A fitted model's guesses for possibly hypothetical materials:

ML-r2SCAN+rVV10 gives the (201) face of Ag4Te3Se2 [C2/m] an E_vac − EF of 5.19 eV.
ML-DFT-r2SCAN predicts that the (011) face of MgVCu2 [C2/c] has an E_vac − EF of 3.76 eV.
ML-DFT-r2SCAN predicts that the (10-13) surface of BaSc2Si2 [P-3m1] has an E_vac − EF of 2.94 eV.
ML-DFT-r2SCAN predicts that the (0001) surface of V6Al3N4 [P-31m] has an E_vac − EF of 4.19 eV.